- Nb2Sn2C (P63/mmc): ML-r2SCAN meta-GGA estimated band gap 0.00 eV
- Mg25Zn12Cu6Pt3 (Pmma): ML-r2SCAN meta-GGA estimated band gap 0.00 eV
- OFe2Si2(101) surface (I4/mmm): ML-r2SCAN meta-GGA surface energy 1.12 J/m²
- Ca4NiCu3 (Pmm2): ML-r2SCAN meta-GGA bulk modulus 40.4 GPa